Predictions of a model fitted to DFT (not calculations)

When the KTaO3–BaSnO3 heterointerface grown on KTaO3(001) is calculated with an ML model of a dielectric-dependent hybrid + spin-orbit coupling (remark: this method failed a lab check), the conduction band discontinuity ΔEc (positive if higher in BaSnO3) is -0.40 eV.